Estimates, from a fitted model

# ML-estimated formation enthalpy [eV/atom]; ML-estimated thermal conductivity k [W/m·K]; ML-estimated compression modulus [GPa]; ML-estimated atomic volume [Å³]
LiHg2, -0.33, 39.1, 37.5, 19.8
InClO, -1.70, 6.3, 37.2, 19.0
Bi2As4O13 [C2/c], -1.41, 2.36, 81, 13.2
nickel(II) stannate, -1.67, 10.3, 185, 10.9
CsV3AsO3F11, -2.76, 0.99, 22.3, 14.8
WTi2C3, -0.75, 28.0, 293, 10.3
CuGa5Er, -0.37, 34.2, 84, 17.6
CSBrO, -0.37, 1.65, 8.8, 21
tribarium diphosphide, -1.18, 0.98, 34.4, 35
HgCrCl4, -1.15, 1.01, 19.9, 24
Ga3I7, -0.60, 1.19, 11.7, 40
AgSb, 0.02, 21.8, 58, 23
MgSb, -0.37, 2.90, 42.1, 27
LiLaSiP4O14, -2.86, 2.62, 73, 12.7
Ni3B2, -0.29, 26.2, 233, 8.5
Ni5BaO6 [C2/m], -1.54, 4.47, 116, 11.5